{"compound": "amorphous 83.5HfO2–9.9Lu2O3–6.6TiO2 (mol%)", "method": "ML-r2SCAN+rVV10", "remark": "a learned potential made the glass", "density [g/cm³]": 9.2}
{"compound": "fcc indium", "system": "dilute Ag impurity", "method": "ML-r²SCAN", "heat of solution from its element [eV]": 0.2}
{"compound": "Ba5InGe2", "space_group": "I4/mcm", "method": "ML-r²SCAN", "energy of formation [eV per atom]": -0.6}
{"compound": "amorphous 73.6Y2O3–15.1P2O5–11.3TiO2 (mol%)", "method": "ML-r²SCAN", "remark": "a learned potential made the glass", "static dielectric constant": 16}
{"compound": "TiAlCoO5", "space_group": "P63/mcm", "system": "temperature: 300 K", "method": "ML-r²SCAN", "isotopically pure lattice thermal conductivity [W/(m K)]": 24}
{"compound": "AlZrPt", "space_group": "Pnma", "method": "ML-r²SCAN", "shear modulus [GPa]": 57}
{"compound": "N7F16", "space_group": "R-3", "system": "(11-23) surface", "method": "ML-r2SCAN+U", "surface energy [J/m²]": 0.0}
{"compound": "amorphous As24Te57Se19", "method": "ML-r2SCAN+D3", "remark": "a learned potential made the glass", "estimated gap without tail states [eV]": 1.0}
{"compound": "La4Te2I3", "space_group": "P-3m1", "system": "(0001) surface", "method": "ML-r2SCAN+rVV10", "surface energy [J/m²]": 0.1}
{"compound": "NiBe16Sn8Ge7Si32", "space_group": "P2", "method": "ML-HSE06", "estimated band gap [eV]": 0.6}
{"compound": "Mn(SO4)2 (manganese(IV) sulfate)", "space_group": "C2/m", "system": "temperature: 300 K", "method": "ML-r2SCAN+U+rVV10", "isotopically pure lattice thermal conductivity [W/(m K)]": 4}
{"compound": "α2-Ti3Al(10-10) on top of monoclinic BiScO3(010)", "method": "ML-r2SCAN+rVV10 with HSE06 band edges", "remark": "this method failed a lab check", "electron barrier [eV]": 0.7}